SiTe₂S₆'s room-temperature ML-estimated thermal conductivity is 1.72 W/(m K). Ca₂.₉₅₈Mn₀.₀₀₃Fe₀.₀₉₉Al₁.₉₄Ge₀.₀₁Si₂.₉₉O₁₂'s room-temperature ML-estimated thermal conductivity is 4.89 W/(m K).